crystal; symmetry; functional; remark; result
Sr-La-Pd compound SrLaPd₁₀; No. 47; ML-DFT (r2SCAN); -; energy width ΔE of the hyperbolic window 0.000 eV
SiSe₂(010) (Ibam)/Cu₂ZnGeSe₄(101) (I4̄2m); -; ML-r²SCAN+rVV10; -; shortest film–substrate distance 2.73 Å
K₃Ir₂H₉ (potassium iridium hydride); No. 167; ML-DFT (r2SCAN); -; volume 13.9 Å3/atom
InGaP₂(100) (P4̄m2) [zincblende (110)]/KNO₃(112̄0) (R3m); -; ML-r²SCAN+rVV10; -; dipole-induced potential shift at the interface 1.50 eV
K₂Pd₉W₃Se₁₇O₁₂; No. 9; ML-r²SCAN+rVV10 and r²SCAN; -; unsigned hydrostatic piezo coefficient d_h 5.67 pC/N
Ba₅Ca₁₀Ge₄ (barium calcium germanide); No. 164; ML-DFT (r2SCAN); -; dip position in the reflection spectrum 533 nm
Er-Zn-Ga compound Er₃Zn₇Ga₄; No. 12; ML-DFT (r2SCAN); -; interband imaginary permittivity ε″ at 0.75 eV 43.7
Ho₂Fe₆Co₆Sb₇ (holmium iron cobalt antimonide); No. 1; ML-DFT (r2SCAN); -; minimum unscreened plasma frequency 1.67 eV
F-43m CdS(111)A on Fm-3m SnTe(100); -; ML-r²SCAN+rVV10; -; dipole-induced potential shift at the interface 0.11 eV
Ti₀.₅₅Hf₀.₂₁Fe₀.₁₃Y₀.₁₁ metallic glass; -; ML-DFT (r2SCAN); a learned potential made the glass; mean coordination 12.2
C₁₃H₁₆F₃NS; No. 2; ML-r²SCAN+rVV10 shifted to the HSE06 gap; -; birefringence in the long-wavelength limit 0.216
Ba₂AlVO₆ (barium aluminum vanadium oxide); No. 12; ML-DFT (r2SCAN); -; bandgap (r2SCAN, SOC not included) 2.05 eV
Ca₃In₂WO₉ (calcium indium tungsten oxide); No. 71; ML-DFT (r2SCAN); -; electron polaron binding energy E_p 271 meV
GeFe₁₄Bi; No. 123; ML-DFT (r2SCAN); -; interband imaginary permittivity ε″ at 5 eV 6.79
Ca-Pd-Rh-Ag compound Ca₂PdRh₃Ag₄; No. 115; ML-DFT (r2SCAN); -; reflectivity at 633 nm 58.4 %
Sr₅Er₆O₁₄ (strontium erbium oxide); No. 36; ML-DFT (r2SCAN); -; optical birefringence 0.023